Estimates, from a fitted model

Table. ML-estimated volume per atom [Å³].
B<sub>2</sub>BiGaO<sub>7</sub>Sr is 12.0
Ba2GdRuO6 is 14.8
As<sub>3</sub>BrO<sub>12</sub>Sr<sub>5</sub> is 15.8
K<sub>3</sub>WS<sub>2.95</sub>Mo<sub>0.05</sub>ClO is 27
Bi<sub>3</sub>HgK<sub>4</sub>O is 34
BTl5NF4 is 20
Cs<sub>3</sub>Ir<sub>5</sub>O<sub>15</sub> is 15.2
GdTl2 is 26
Cl<sub>2</sub>H<sub>6</sub>N<sub>2</sub>STi<sub>4</sub>V (space group P-1, no. 2) is 11.1
Ag<sub>4</sub>Cs<sub>2</sub>S<sub>3</sub> is 26
N<sub>5</sub>Sn<sub>3</sub>Y is 12.8
Ba2Ni2AlF11 is 13.3
Rb3VP3NO9 is 15.7
Li18YTl3S3O24 is 10.6
Fe<sub>2.96</sub>Ti<sub>0.04</sub>O<sub>4</sub> (space group Fd-3m, no. 227) is 10.4
FeAs<sub>0.08</sub>P<sub>0.92</sub> is 12.0